Ba2EuPaO6 (100) surface (space group P-1, #2), from the bulk band edges by ML-DFT (r2SCAN) → E_vac − E_VBM 4.15 eV
NiV2O6 (010) surface (space group Pbcn, #60), from the bulk band edges by ML-hybrid DFT (HSE06) → E_vac − E_VBM 8.96 eV
Y2CaHfO6 (space group P21/c), (010) surface, from the bulk band edges by ML-DFT (r2SCAN) → E_vac − E_VBM 6.31 eV
K2Sr3Br8 (11-1) surface (space group C2/m, #12), from the bulk band edges by ML-r2SCAN+rVV10 → E_vac − E_VBM 6.95 eV
In2Ti2O7 (110) surface (space group C2/m, #12), from the bulk band edges by ML-hybrid DFT (HSE06) → E_vac − E_VBM 8.57 eV
LaOBr (100) surface (space group P4/nmm, #129), from the bulk band edges by ML-DFT (r2SCAN) → E_vac − E_VBM 5.82 eV
Ba3WO6 (100) surface (space group P-1, #2), from the bulk band edges by ML-hybrid DFT (HSE06) → E_vac − E_VBM 5.28 eV
GaF3 (110) surface (space group Cmcm, #63), from the bulk band edges by ML-hybrid DFT (HSE06) → E_vac − E_VBM 12.06 eV
Ca2SnSe3 (017) surface (space group Immm, #71), from the bulk band edges by ML-r2SCAN+rVV10 → E_vac − E_VBM 4.25 eV
NaSbO2F2 (space group P21/c), (10-1) surface, from the bulk band edges by ML-hybrid DFT (HSE06) → E_vac − E_VBM 9.25 eV
Ca2FeYO5 (space group Pnma), (301) surface, from the bulk band edges by ML-hybrid DFT (HSE06) → E_vac − E_VBM 5.39 eV
CaLaAgSe2S (011) surface (space group Cmcm, #63), from the bulk band edges by ML-r2SCAN+rVV10 → E_vac − E_VBM 5.85 eV